Machine-learning estimates, not calculations

[ML-predicted r2SCAN+rVV10] LaNi2(100) grown on ZnGa2S4(100) (remark: this method failed a lab check: work of separation): work of separation = 2.02 J/m²
[ML-predicted r2SCAN+rVV10] RuSb2(010) grown on TlSbTe2(01-12): work of separation = 0.74 J/m²
[ML-predicted r2SCAN+rVV10] ZrB2(10-11) grown on NiSb(10-10): work of separation = 1.61 J/m²
[ML-predicted r2SCAN+rVV10] CoAl(110) grown on Pt3Ge(112): work of separation = 3.87 J/m²
[ML-predicted r2SCAN+rVV10] B(01-12) grown on tetragonal ZrO2(001): work of separation = 3.02 J/m²
[ML-predicted r2SCAN+rVV10] SrPd2(110) grown on YIr2(110): work of separation = 3.73 J/m²
[ML-predicted r2SCAN+rVV10] Pm-3m VRh3(110) on Cc Cu2SiS3(010) (remark: this method failed a lab check: work of separation): work of separation = 3.07 J/m²
[ML-predicted r2SCAN+rVV10] ThNi2(10-11) grown on Mo2C(111): work of separation = 3.72 J/m²